| formula | symmetry | method | E_surf [J/m²] |
|---|---|---|---|
| (1 1 1) orthorhombic PdSbS surface | Pca2_1 | ML-r²SCAN | 0.62 |